Rough figures, taken from calculations and perturbed at random

m-HfO2, substitutional N on the O sublattice paired with N replacing an O atom
functional: approximate HSE06
remark: N_O–N_O(+6) may not be converged
+6/+4 charge-state transition energy above the VBM: 0.16 eV

beta-Ga2O3 (C2/m), C occupying one O site paired with the C-on-O substitution at nearest-neighbour distance
functional: approximate HSE06
remark: C_O–C_O(+6) may not be converged; C_O–C_O(+4) may not be converged; the host may rearrange around C_O–C_O(+4); the host may rearrange around C_O–C_O(+6)
+6/+4 thermodynamic level (from VBM): 0.32 eV

bixbyite Y2O3, Zr_Y-O_i pair
functional: approximate HSE06
position of the -1/-2 level above the VBM: 5.53 eV

2H-AlN, substitutional Ca on the Al site next to Li occupying one Al site
functional: approximate HSE06
transition level above valence band (-2/-3): 2.58 eV

4H-SiC, Cl at a C site next to Mg substituting for Si
functional: approximate HSE06
remark: at or just beyond a band edge in HSE06
transition level above valence band (+2/+1): 0.1 eV

rhombohedral perovskite LaAlO3, one Mg atom in place of a host Al atom directly beside the Si_Al substitutional defect
functional: approximate HSE06
transition level above valence band (+1/0): -0.13 eV

monoclinic ZrO2 (P21/c), nearest-neighbour pair of an interstitial F atom and the Sc_Zr substitutional defect
functional: approximate HSE06
remark: Sc_Zr–F_i(0) can rearrange into a lower defect; the host may rearrange around Sc_Zr–F_i(0); Sc_Zr–F_i can rearrange into a lower defect
transition level above valence band (0/-2): 1.64 eV

zinc-blende GaAs, Be atom occupying a Ga site next to Cu in place of one Ga atom
functional: approximate HSE06
energy of the 0/-1 transition above the valence band top: 0.1 eV

α-quartz SiO2, C at an O site
functional: approximate HSE06
ε(-1/-2) above the valence band maximum: 6.02 eV

silicon, C on Si's site next to In on Si's site
functional: approximate HSE06
ε(0/-1) − E_V: 0.32 eV

MgO (Fm-3m), B replacing a Mg atom paired with a vacancy on the Mg site
functional: approximate HSE06
remark: at or just beyond a band edge in HSE06
-1/-3 ionization level above the VBM: 7.59 eV

sinoite (Si2N2O), Al on Si's site next to N on O's site
functional: approximate HSE06
0/-1 level, VBM-referenced: 1.47 eV